Estimates, from a fitted model

# ML-estimated linear thermal expansion coefficient [10⁻⁶/K]; ML-estimated heat of formation [eV atom⁻¹]; ML-estimated melting point T_m [K]; ML-estimated thermal conductivity [W/(m K)]; ML-estimated characteristic Debye temperature [K]
Bi6Se2O15 | 13, -1.15, 1146, 1.17, 243
Nb3.7Ge0.3 | 8, -0.11, 2167, 12.8, 292
Dy2Ge2S2O5 (I4/mmm, no. 139) | 6.5, -2.54, 1573, 3.35, 374
Si3Ni4O10 | 10, -2.25, 1849, 6.3, 657
EuICl0.8Br0.2 | 24, -2.32, 1036, 0.74, 163
Ca4YBi3O10 (Cm) | 11, -2.50, 1498, 1.33, 319
Fe0.99Cu0.01 | 12, 0.01, 1745, 82, 465
As1.6Sb0.4S3 | 23, -0.19, 650, 1.08, 209
SbV | 12, -0.22, 1577, 8.8, 303
NaTl3TiS4 | 20, -0.90, 909, 0.490, 156
Y0.89Zr0.11Al3 | 15, -0.48, 1563, 26.6, 461
Y4Os6O19 | 5.7, -2.11, 1830, 4.92, 409
Nb2Cu4O9 | 9, -1.76, 1550, 2.71, 384
Mo0.9905Cr0.0095 | 5.2, -0.02, 2830, 151, 455
Zr0.7Ta0.3C0.96 | 7.2, -1.02, 3653, 30.2, 656
AsSb9O25 | 6.4, -1.51, 1391, 7.3, 457
SrCsFeF6 | 17, -3.23, 1051, 1.48, 252
Zn0.05Ni0.95Nb2F12 | 23, -3.02, 695, 1.62, 301
Ca2Fe5O9 | 11, -2.10, 1768, 5.9, 568
Na0.7Li0.3GaS2 | 15, -1.19, 1127, 2.40, 283
NaCrF6 | 29, -2.55, 564, 1.82, 243
KLi2Ge17 | 13, -0.07, 761, 10.3, 301
GeSnO4 (Pbcn) | 5.2, -1.96, 1701, 21.5, 615
Mn0.96Mg0.04 | 20, -0.04, 1518, 5.5, 431
LiYb(MoO4)2 | 9, -2.58, 1548, 3.05, 382
Y2.96Sm0.04GaO6 | 10, -3.54, 2294, 4.02, 485
Zn9Ga2As8 | 12, -0.30, 1246, 2.88, 294
Na0.98Fe0.29Co0.71O2 | 11, -1.65, 1477, 5.7, 540
CdF | 25, -1.77, 890, 4.55, 222
AgBr0.25I0.75 | 21, -0.35, 730, 0.195, 103
Pr3In3Mo2O15 | 9, -2.58, 1686, 1.72, 380
Dy2Hf2S7 | 11, -2.05, 1859, 1.03, 288